Properties predicted by machine learning for real and hypothetical materials (not simulated directly)

Calculations on ZnBe4S5 [P21, no. 4] with ML-r2SCAN yield a static permittivity of 8.
With ML-DD-r2SCANH with spin-orbit coupling, we obtain for CsNaSe [Pnma, no. 62] an estimated band gap of 4.0 eV.
With ML-HSE06, we obtain for ordered Hg0.5Zn0.5S [R3m, no. 160] an estimated band gap of 1.4 eV.
With ML-PBEsol, we obtain for Ta3B [P42/mnm] an estimated band gap of 0.0 eV.
Calculations on ordered CdTe0.25Se0.25S0.5 [I-42m, no. 121] with ML-r2SCAN and r2SCAN+rVV10 yield an electronic permittivity of 6.4.
With ML-r2SCAN+U, we obtain for MgMnP2O7 [R-3m, no. 166] an estimated band gap of 4.7 eV.
Calculations on the V_S defect in K3La3HfS8 [R-3m, no. 166] (in the growth limit that most favours this defect) with ML-r2SCAN+rVV10 with HSE06 band edges (remark: further charges may be stable) yield a formation energy with Fermi level in mid gap of 0.1 eV.
With ML-r2SCAN, we obtain for a PrCrO4Br(010) slab [P-1, no. 2] a surface energy of 0.3 J/m².